According to ML-RPBE, the (114) EuRu2Si2 surface [Immm] has an adsorption energy of atomic carbon at the GGA-RPBE level of 2.09 eV.